Surrogate-model predictions

ML-r²SCAN predicts that interstitial As (As_i) diffusion in θ-Al2O3 (C2/m) (3+ charge state) has a migration barrier of 1.23 eV.
ML-estimated HSE predicts that the Mn–vacancy pair moving on the Si sublattice in 4H-SiC (P6_3mc) (2+ charge state) has a migration barrier of 5.66 eV.
ML-predicted HSE gives the Zr–vacancy pair moving on the Ca sublattice in fluorite-type CaF2 (Fm-3m) (neutral charge state) a migration barrier of 2.78 eV.
surrogate r²SCAN gives interstitial Lu (Lu_i) diffusion in zinc-blende BAs (F-43m) (3+ charge state) a migration barrier of 2.46 eV.